Estimated by a model fitted to DFT

Cr5B3(001) [I4/mcm]/LiPd(10-10) [P-6m2] by estimated r²SCAN+rVV10 -> work of separation (WoS) 3.88 J m⁻²